# Estimates from a network trained on simulations for materials that may not exist

compound, method, remark, result
"In0.9375Ga0.0625As0.75P0.25/InP, strained to InP (001)", ML-HSE06+SOC, this method failed a lab check, conduction band step from In0.9375Ga0.0625As0.75P0.25 to InP 0.4 eV
"In0.125Al0.375Ga0.5N/InxAl1−xN (x = 0.0625), strained to GaN (0001)", ML-HSE06+SOC, this method failed a lab check, conduction band step from In0.125Al0.375Ga0.5N to In0.0625Al0.9375N 1.0 eV
Hg0.3125Mg0.6875Te/Hg0.3125Cd0.4375Mg0.25Te on MgSe0.1875Te0.8125(110), ML-HSE06+SOC, this method failed a lab check, conduction band step from Hg0.3125Mg0.6875Te to Hg0.3125Cd0.4375Mg0.25Te -0.3 eV
"Si0.65625Ge0.21875Sn0.125/Ge, strained to Si0.65625Ge0.34375 (001)", ML-HSE06+SOC, this method failed a lab check, conduction band step from Si0.65625Ge0.21875Sn0.125 to Ge 0.3 eV
"ZnxCd1−xSe (x = 0.1875)/In0.5Al0.3125Ga0.1875As, strained to InP (001)", ML-HSE06+SOC, this method failed a lab check, conduction band step from Zn0.1875Cd0.8125Se to In0.5Al0.3125Ga0.1875As 0.3 eV
"AlxGa1−xAs (x = 0.8125)/AlAs1−xPx (x = 0.4375), strained to GaAs (001)", ML-HSE06+SOC, this method failed a lab check, conduction band step from Al0.8125Ga0.1875As to AlAs0.5625P0.4375 -0.3 eV
"InxGa1−xAs (x = 0.4375)/InxAl1−xP (x = 0.75), strained to GaAs (110)", ML-HSE06+SOC, this method failed a lab check, conduction band step from In0.4375Ga0.5625As to In0.75Al0.25P 0.5 eV
AlP/Al0.375Ga0.625As0.625P0.375 on GaAs(001), ML-HSE06+SOC, this method failed a lab check, conduction band step from AlP to Al0.375Ga0.625As0.625P0.375 0.6 eV
"GaSb/HgxMg1−xTe (x = 0.5625), strained to CdSe0.6875Te0.3125 (110)", ML-HSE06+SOC, this method failed a lab check, conduction band step from GaSb to Hg0.5625Mg0.4375Te 0.1 eV
In0.125Ga0.875As/In0.8125Ga0.1875P on GaAs(001), ML-HSE06+SOC, this method failed a lab check, conduction band step from In0.125Ga0.875As to In0.8125Ga0.1875P 0.1 eV
"GaAs1−xPx (x = 0.875)/In0.0625Al0.875Ga0.0625P, strained to GaAs0.61P0.39 (001)", ML-HSE06+SOC, this method failed a lab check, conduction band step from GaAs0.125P0.875 to In0.0625Al0.875Ga0.0625P -0.4 eV
"AlAs0.125P0.75Sb0.125/ZnSe, strained to ZnSe (001)", ML-HSE06+SOC, this method failed a lab check, conduction band step from AlAs0.125P0.75Sb0.125 to ZnSe 0.2 eV
Hg0.375Zn0.625Te/CdSe0.5625Te0.4375 on Zn0.5Cd0.5Te(110), ML-HSE06+SOC, this method failed a lab check, conduction band step from Hg0.375Zn0.625Te to CdSe0.5625Te0.4375 -0.2 eV
"AlxGa1−xAs (x = 0.4375)/Al0.75Ga0.25As0.8125P0.1875, strained to AlAs (001)", ML-HSE06+SOC, this method failed a lab check, conduction band step from Al0.4375Ga0.5625As to Al0.75Ga0.25As0.8125P0.1875 -0.2 eV
"Si1−xGex (x = 0.1875)/AlxGa1−xAs (x = 0.4375), strained to Ge (001)", ML-HSE06+SOC, this method failed a lab check, conduction band step from Si0.8125Ge0.1875 to Al0.4375Ga0.5625As 0.8 eV
"Zn0.75Cd0.25S0.1875Se0.125Te0.6875/HgxCd1−xS (x = 0.3125), strained to Zn0.6875Cd0.3125Se (001)", ML-HSE06+SOC, this method failed a lab check, conduction band step from Zn0.75Cd0.25S0.1875Se0.125Te0.6875 to Hg0.3125Cd0.6875S -1.2 eV
GaAs0.3125P0.6875/InAs0.1875P0.8125 on GaAs(001), ML-HSE06+SOC, this method failed a lab check, conduction band step from GaAs0.3125P0.6875 to InAs0.1875P0.8125 -0.4 eV
"InxAl1−xAs (x = 0.25)/GaAs1−xPx (x = 0.1875), strained to InP (001)", ML-HSE06+SOC, this method failed a lab check, conduction band step from In0.25Al0.75As to GaAs0.8125P0.1875 -0.5 eV
"InxAl1−xSb (x = 0.1875)/In0.5625Al0.4375As0.6875Sb0.3125, strained to InAs0.875P0.125 (001)", ML-HSE06+SOC, this method failed a lab check, conduction band step from In0.1875Al0.8125Sb to In0.5625Al0.4375As0.6875Sb0.3125 -0.7 eV
In0.625Ga0.375Sb/In0.625Ga0.375P on GaSb(001), ML-HSE06+SOC, this method failed a lab check, conduction band step from In0.625Ga0.375Sb to In0.625Ga0.375P -0.3 eV
In0.75Ga0.25As/In0.25Al0.25Ga0.5As on GaAs(001), ML-HSE06+SOC, this method failed a lab check, conduction band step from In0.75Ga0.25As to In0.25Al0.25Ga0.5As 0.6 eV
Al0.1875Ga0.8125P/AlAs0.6875P0.3125 on Si0.375Ge0.625(001), ML-HSE06+SOC, this method failed a lab check, conduction band step from Al0.1875Ga0.8125P to AlAs0.6875P0.3125 -0.1 eV
"InxGa1−xAs (x = 0.125)/AlxGa1−xP (x = 0.9375), strained to InP (110)", ML-HSE06+SOC, this method failed a lab check, conduction band step from In0.125Ga0.875As to Al0.9375Ga0.0625P 0.3 eV
In0.75Al0.25As/AlAs on InP(001), ML-HSE06+SOC, this method failed a lab check, conduction band step from In0.75Al0.25As to AlAs 0.4 eV
Al0.125Ga0.875As/Al0.8125Ga0.1875As0.75Sb0.25 on GaAs0.875Sb0.125(110), ML-HSE06+SOC, this method failed a lab check, conduction band step from Al0.125Ga0.875As to Al0.8125Ga0.1875As0.75Sb0.25 0.2 eV
"CdSe/InxAl1−xSb (x = 0.25), strained to In0.25Al0.75Sb (001)", ML-HSE06+SOC, this method failed a lab check, conduction band step from CdSe to In0.25Al0.75Sb 1.3 eV
"In0.8125Al0.125Ga0.0625As/In0.25Al0.75As0.25Sb0.75, strained to In0.25Al0.75As0.5Sb0.5 (001)", ML-HSE06+SOC, this method failed a lab check, conduction band step from In0.8125Al0.125Ga0.0625As to In0.25Al0.75As0.25Sb0.75 1.1 eV
In0.375Ga0.625As/GaP0.6875Sb0.3125 on GaAs(110), ML-HSE06+SOC, this method failed a lab check, conduction band step from In0.375Ga0.625As to GaP0.6875Sb0.3125 0.6 eV
"Hg0.4375Cd0.5625S0.8125Te0.1875/AlAs1−xSbx (x = 0.75), strained to InP (001)", ML-HSE06+SOC, this method failed a lab check, conduction band step from Hg0.4375Cd0.5625S0.8125Te0.1875 to AlAs0.25Sb0.75 1.3 eV
"In0.5625Al0.3125Ga0.125As/Zn0.25Cd0.125Mg0.625Se, strained to AlP (001)", ML-HSE06+SOC, this method failed a lab check, conduction band step from In0.5625Al0.3125Ga0.125As to Zn0.25Cd0.125Mg0.625Se 0.1 eV
"In0.8125Al0.1875As0.5625P0.4375/Cd0.5Mg0.5S0.4375Se0.5625, strained to InP (001)", ML-HSE06+SOC, this method failed a lab check, conduction band step from In0.8125Al0.1875As0.5625P0.4375 to Cd0.5Mg0.5S0.4375Se0.5625 0.2 eV
"ZnxCd1−xSe (x = 0.1875)/InP, strained to InP (001)", ML-HSE06+SOC, this method failed a lab check, conduction band step from Zn0.1875Cd0.8125Se to InP 0.2 eV